Estimates, from a fitted model

Columns: ML-estimated room-temperature thermal conductivity [W/(m K)]; ML-estimated formation enthalpy [eV/atom]
CeDySe3 0.94 -2.14
Al<sub>0.27</sub>Ga<sub>0.73</sub>P 30.0 -0.59
DyTa4P12 6.7 -0.72
LiLu<sub>0.18</sub>Sc<sub>0.82</sub>F<sub>4</sub> 4.17 -3.95
Cs<sub>2</sub>PdF<sub>4</sub> 1.08 -2.43
NaNi<sub>2</sub>Sb<sub>2</sub> 20.1 -0.32
CdCr<sub>2</sub>Te<sub>4</sub> (Fd-3m) 2.24 -0.44
AgH 3.47 0.19
InSnTe<sub>3</sub> 0.56 -0.28
Lu<sub>2</sub>Si<sub>2</sub>Se<sub>2</sub>O<sub>11</sub> 3.42 -2.61
In<sub>0.973</sub>Te<sub>0.98</sub>S<sub>0.02</sub> 0.83 -0.38
TbDyAs 8.3 -1.23
BiPtSCl<sub>2</sub> 1.39 -0.65
PdCrAs 3.53 -0.35
ClBr 1.24 -0.12
RbMgBi 2.57 -0.56
Cd4TeSe2S 2.46 -0.67
Hf<sub>3</sub>Pd<sub>3</sub>As<sub>4</sub> 2.54 -0.90
GaSnBS<sub>4</sub> (Pnma) 1.34 -0.63
Zr<sub>0.6</sub>Ti<sub>0.4</sub>CoSb (F-43m) 12.0 -0.72
K3Bi2Br9 0.331 -1.29
GeGa<sub>2</sub>O<sub>5</sub> 6.3 -2.16
FeCoO<sub>2</sub> 7.6 -1.40
Tm<sub>5</sub>Mn<sub>2</sub>Ga<sub>5</sub>O<sub>19</sub> 2.17 -2.92
PrZnPb<sub>2</sub> 17.8 -0.50
CePH<sub>5</sub>CO<sub>7</sub> 1.88 -1.89
Lu<sub>2</sub>Ge<sub>2</sub>S<sub>7</sub> 1.88 -1.26
MgGa<sub>2</sub>GeTe<sub>6</sub> (R3) 0.92 -0.48
Na2NiF4 3.37 -2.70
SrPt<sub>5</sub>P<sub>3</sub> 11.2 -0.72
LiLu<sub>0.67</sub>Y<sub>0.33</sub>F<sub>4</sub> (I4<sub>1</sub>/a) 4.14 -4.04
AgSb2 16.6 0.01